Rough figures, taken from calculations and perturbed at random.

When MoSeTe on Bi2Se3 (remark: unreliable, as it has next to no gap) is treated with approximate r²SCAN+rVV10 with HSE06 band edges, the barrier height for electrons going from the bottom layer to the top layer is 1.73 eV.
The short answer is that the approximate HSE migration barrier Em in the [0 0 1] direction for Cu migration by the interstitial mechanism in HfSiO4 (I41/amd, zircon-type, charge +2, unpaired electrons: 1) is about 0.46 eV.
The approximate r²SCAN+rVV10 with HSE06 band edges number for the barrier height for holes going from the bottom layer to the top layer of ZrSeS on PtTeSe (remark: this method failed a lab check: barrier for holes) is about 0.65 eV.
Approximate HSE06 with spin–orbit coupling | Zn0.5625Mg0.4375S0.5Te0.5/magnesium selenide, strained to InP (110) | barrier height for electrons going from the first layer to the second layer | 0.2 eV
Applied to VB2 on SiGe(110) (remark: this method failed its lab check), approximate r²SCAN with HSE06 band edges gives the p-type barrier height as 0.66 eV.
If you need the migration barrier Em in the [1 0 0] direction for diffusion of As-site N via As vacancies in InGaAs2 (P-4m2, ordered zinc-blende, 1+ charge state), approximate r²SCAN gives about 2.60 eV.
In the approximate HSE description of Be hopping between interstitial positions in Al2O3 (C2/m, θ-phase, 2+ charge state), the migration barrier Em in the [0 1 0] direction is about 0.80 eV.
Applied to Al on C's site next to Ge on C's site in C (Fd-3m), approximate HSE gives the pair binding energy for neutral pair from neutral constituents (positive means attraction) as about -0.8 eV.
The predicted pair binding energy for neutral pair from neutral constituents (positive means attraction) for a pair made of a F substitutional on O and a F substitutional on O in rhombohedral perovskite LaAlO3, using approximate HSE, is about -0.1 eV.
Using approximate r²SCAN+rVV10, we find that the work of separation for Fm-3m chromium nitride (100) on an I4/mcm Ba3TiS5 (001) substrate is 0.41 J/m2.
What does approximate r²SCAN give for the (0/2-) transition level above the valence band of a pair made of a Mg substitutional on Sc and a H interstitial defect in cubic Sc2O3 (Ia-3)? about 3.52 eV.
For Si1−xGex (x = 0.53125)/Si1−xGex (x = 0.71875), strained to Ge (001), approximate HSE06 with spin–orbit coupling gives the barrier height for electrons going from the first layer to the second layer as -0.15 eV.
For a pair made of S at a substitutional site and a Ge vacancy in diamond-cubic Ge (Fd-3m), the acceptor ionization energy (0/-) expected from approximate r²SCAN is 0.46 eV.
The approximate HSE functional places the donor ionization energy (+/0) for an Al substitutional on Sc in cubic Sc2O3 at about 5.29 eV.
For a system consisting of a pair made of a Ca substitutional on Hf and a N substitutional on O in monoclinic HfO2 (remark: the host may rearrange around N_O(+3)), the approximate PBE0 pair binding energy for (Ca_Hf–N_O)[+] formed from Ca_Hf[2-] + N_O[3+] (positive means attraction) is 2.30 eV.
This section concerns AlxGa1−xAs (x = 0.8125)/AlAs1−xPx (x = 0.5625), strained to GaAs (110), whose barrier height for holes going from the first layer to the second layer in approximate HSE06 with spin–orbit coupling is 0.3 eV.
For W hopping between interstitial positions in Al2O3 (C2/m, θ-phase, 2+ charge state, unpaired electrons: 2), we find the approximate HSE migration barrier Em in the [0 1 0] direction to be 1.4 eV.
When Sb hopping between interstitial positions in Ge (Fd-3m, diamond-cubic, 1+ charge state) is treated with approximate r²SCAN, the migration barrier for 3D percolation is about 0.52 eV.
